A fitted model's guesses for materials that may not exist (not calculations).

ML-HSE06 run on BiCa3N (space group P63/mmc), (11-20) facet, from the bulk band edges finished: ionisation energy = 2.2 eV